Estimates for ideal, clean interfaces

IrO₂(101) (P4₂/mnm)/HoTl(111) (Pm3̄m) interface; ML-predicted r2SCAN+rVV10; W_sep 4.47 J m-2
interface between Pb(001) and Ga-terminated Ti₂GaC(0001); ML-predicted r2SCAN+rVV10 (remark: this method has passed no lab check, and failed one on pairs that react); W_sep 1.24 J m-2
Fm-3m ScSb(100) on Fm-3m PbSe(110); ML-predicted r2SCAN+rVV10 (remark: this method failed a lab check: work of separation); W_sep 0.86 J m-2
GaN(110) (F4̄3m)/Bi₄Te₃(101̄4) (R3̄m) interface; ML-predicted r2SCAN+rVV10; W_sep 1.15 J m-2
YGe₃(001) (Cmcm)/LaPd₃(111) (Pm3̄m) interface; ML-predicted r2SCAN+rVV10; W_sep 2.2 J m-2
interface between Ce(111) and HfGeO₄(112); ML-predicted r2SCAN+rVV10 (remark: this method failed a lab check: a work of adhesion's change between two substrates); W_sep 3 J m-2
I-42d CuInSe2(110) on P4/nmm LaOF(100); ML-predicted r2SCAN+rVV10; W_sep 1.11 J m-2
Sm₂O₂S(0001) (P3̄m1)/RbLaSe₂(0001) (R3̄m) interface; ML-predicted r2SCAN+rVV10; W_sep 0.1 J m-2
VRh₃(100) (Pm3̄m)/BiOI(001) (P4/nmm) interface; ML-predicted r2SCAN+rVV10 (remark: this method failed a lab check: work of separation); W_sep 0.97 J m-2
BaMoO₃(100) (Pm3̄m)/HfRu(100) (Pm3̄m) interface; ML-predicted r2SCAN+rVV10; W_sep 3.66 J m-2
Ca(100) (Fm3̄m)/YP(100) (Fm3̄m) interface; ML-predicted r2SCAN+rVV10; W_sep 1.28 J m-2
Li(100) (Im3̄m)/Ni₃Si(111) (Pm3̄m) interface; ML-predicted r2SCAN+rVV10; W_sep 2.11 J m-2
LaSb(100) (Fm3̄m)/Fe(110) (Im3̄m) interface; ML-predicted r2SCAN+rVV10; W_sep 2.17 J m-2
Cd(0001) on LiYF4(112) (scheelite structure); ML-predicted r2SCAN+rVV10 (remark: this method failed a lab check: a work of adhesion's change between two substrates); W_sep 0.32 J m-2
interface between Zn(0001) and YSi(010); ML-predicted r2SCAN+rVV10 (remark: this method has passed no lab check, and failed one on pairs that react); W_sep 1.86 J m-2
Pc Ag2ZnSiS4(010) on Pnnm In4Se3(010); ML-predicted r2SCAN+rVV10; W_sep 0.28 J m-2
KHgF₃(100) (Pm3̄m)/Gd₂Ti₂O₇(100) (Fd3̄m) interface; ML-predicted r2SCAN+rVV10; W_sep 1.53 J m-2
PaAs(100) (Fm3̄m)/In(101) (I4/mmm) interface; ML-predicted r2SCAN+rVV10; W_sep 1.11 J m-2
CuAl₂(110) (I4/mcm)/Nb₂O₅(100) (C2/c) interface; ML-predicted r2SCAN+rVV10 (remark: this method failed a lab check: work of separation); W_sep 1.36 J m-2
Ta₅B₆(010) (Cmmm)/Rb₂TeCl₆(100) (Fm3̄m) interface; ML-predicted r2SCAN+rVV10 (remark: this method failed a lab check: work of separation); W_sep 0.43 J m-2
TaMoN(001) (P4/nmm)/Zr₂Si(001) (I4/mcm) interface; ML-predicted r2SCAN+rVV10; W_sep 3.08 J m-2
Ni₃Sn₄(100) (C2/m)/LaS(100) (Fm3̄m) interface; ML-predicted r2SCAN+rVV10; W_sep 2.02 J m-2
BaNb₇O₉(001) (P4/mmm)/Ba₂ZnN₂(001) (I4/mmm) interface; ML-predicted r2SCAN+rVV10 (remark: this method failed a lab check: work of separation); W_sep 2.74 J m-2
Nb₂C(201) (Pnma)/Ar(110) (Fm3̄m) interface; ML-predicted r2SCAN+rVV10 (remark: this method failed a lab check: work of separation); W_sep 0.19 J m-2
I4/mmm WSi2(001) on I41/amd Zr9S2(001); ML-predicted r2SCAN+rVV10; W_sep 4.21 J m-2
P6/mmm AlB2(10-12) on Fm-3m CaS(100); ML-predicted r2SCAN+rVV10 (remark: this method failed a lab check: work of separation); W_sep 0.76 J m-2
Dy(101̄0) (P6₃/mmc)/ZrH₂(101) (I4/mmm) interface; ML-predicted r2SCAN+rVV10; W_sep 2.12 J m-2
P63/mmc V2AlC(0001) on R-3m KPrO2(10-14); ML-predicted r2SCAN+rVV10 (remark: this method failed a lab check: work of separation); W_sep 0.95 J m-2
Ca₃WO₆(010) (P2₁/c)/Rb₂Se(110) (Fm3̄m) interface; ML-predicted r2SCAN+rVV10; W_sep 1.14 J m-2
Pm-3m CsBr(110) on Cmc21 BaZnF4(010); ML-predicted r2SCAN+rVV10; W_sep 0.57 J m-2
SrGa₄(103) (I4/mmm)/Ti₂GaN(101̄0) (P6₃/mmc) interface; ML-predicted r2SCAN+rVV10; W_sep 1.44 J m-2
Pm-3m FeRh(100) on Immm LiC(112); ML-predicted r2SCAN+rVV10 (remark: this method failed a lab check: work of separation); W_sep 1.97 J m-2